crystal & functional & remark & n-SBH [eV] \\
\hline
arsenene monolayer contacted by Ga(010) & ML-r2SCAN+rVV10 with HSE06 band edges & this method failed a lab check & 0.72 \\
α-In$_2$Se$_3$ monolayer (octahedral In down) contacted by Sn(100) & ML-r2SCAN+rVV10 with HSE06 band edges & this method failed a lab check & -0.46 \\
HfSe$_2$ monolayer contacted by ZrN(100) & ML-r2SCAN+rVV10 with HSE06 band edges & this method failed a lab check & 0.13 \\
PtSe$_2$ monolayer contacted by CuZn(110) & ML-r2SCAN+rVV10 with HSE06 band edges & this method failed a lab check & 0.89 \\
WSe$_2$ monolayer contacted by Cu(110) & ML-r2SCAN+rVV10 with HSE06 band edges & this method failed a lab check & 0.63 \\
SnS$_2$ monolayer contacted by Hf(0001) & ML-r2SCAN+rVV10 with HSE06 band edges & this method failed a lab check & 1.11 \\
ZrSe$_2$ monolayer contacted by Ir(111) & ML-r2SCAN+rVV10 with HSE06 band edges & this method failed a lab check & 0.47 \\
BiOBr monolayer contacted by Au(100) & ML-r2SCAN+rVV10 with HSE06 band edges & this method failed a lab check & -0.20 \\
monolayer MoTe2 on Sn(101) & ML-r2SCAN+rVV10 with HSE06 band edges & this method failed a lab check & 0.57 \\
ZrNCl monolayer contacted by Cd(0001) & ML-r2SCAN+rVV10 with HSE06 band edges & this method failed a lab check & 0.12 \\
PtS$_2$ monolayer contacted by Pd(100) & ML-r2SCAN+rVV10 with HSE06 band edges & this method failed a lab check & 1.23 \\
WSe$_2$ monolayer contacted by Ni(110) & ML-r2SCAN+rVV10 with HSE06 band edges & this method failed a lab check & 0.79 \\
antimonene monolayer contacted by IrO$_2$(110) & ML-r2SCAN+rVV10 with HSE06 band edges & this method failed a lab check & 0.81 \\
BiOBr monolayer contacted by Pb(111) & ML-r2SCAN+rVV10 with HSE06 band edges & this method failed a lab check & -0.43 \\
monolayer PbI2 on HfSiS & ML-r2SCAN+rVV10 with HSE06 band edges & this method failed a lab check & 0.48 \\
monolayer HfS2 on Au(110) & ML-r2SCAN+rVV10 with HSE06 band edges & this method failed a lab check & 0.29 \\